compound & symmetry & method & hole effective mass m$_{p}$* [m_e] \\
\hline
IrLaSrH$_{6}$Te & No. 10 & ML-r2SCAN & 0.79 \\
Mo$_{5}$TaLi$_{5}$Se$_{8}$ & No. 1 & ML-r2SCAN & 2.31 \\
Ba$_{4}$OS$_{3}$ & No. 25 & ML-r²SCAN+rVV10 & 1.15 \\
PtTi9O20 & Cmmm & ML-r2SCAN & 2.55 \\